Compound	Space group	System	Functional	Remark	Result
half-Heusler YNiSb(100)/tetragonal BiOBr(001)	-	-	ML-r²SCAN+rVV10	this method failed a lab check	work of separation 0.64 J/m²
Ca1 Ge1 S2	P4/mmm, No. 123	-	ML-hybrid DFT (HSE06)	-	estimated band gap 0.65 eV
Ca1 Rb2 S4 Th1	P2/m, No. 10	Rb–S antisite pair, charge: 0	ML-r²SCAN+rVV10	-	energy to exchange two nearby atoms 5.69 eV
Na(110)/TiO2-terminated BaTiO3(001)	-	-	ML-r²SCAN+rVV10 with HSE06 band edges	-	electron barrier -0.29 eV
Ti2AlN–ZnO(000-1) interface	-	-	ML-r²SCAN with HSE06 band edges	this method failed a lab check	electron barrier -0.23 eV
P-6m2 ZrTe(10-11) on Pnma MoO3(100)	-	-	ML-r²SCAN+rVV10 with HSE06 band edges	this method failed a lab check	electron barrier 0.16 eV
CoAl(110)/LaOCl(001)	-	-	ML-r²SCAN+rVV10 with HSE06 band edges	-	electron barrier 1.97 eV
Cl4 F4 Na3 Ta1	F-43m, No. 216	-	ML-DFT (r2SCAN)	-	estimated band gap 3.95 eV
BeSiN2	C222	temperature: 300	ML-DFT (r2SCAN)	-	mean lattice thermal conductivity with one isotope of each element at 300 K by the Boltzmann equation in r2SCAN 182 W/(m K)
As4 Be2 Ge1 Sn1	I-4, No. 82	-	ML-DFT (r2SCAN)	-	electronic permittivity 11.4
lanthanum oxytelluride (La2O2Te)	P-3m1, No. 164	temperature: 300	ML-DFT (r2SCAN)	-	mean lattice thermal conductivity with one isotope of each element at 300 K by the Boltzmann equation in r2SCAN 8.3 W/(m K)
amorphous B0.05N0.11Te0.73H0.11 (ρ = 2.071 g/cm³)	-	-	ML-DFT (r2SCAN)	a learned potential made the glass	static dielectric constant 27.7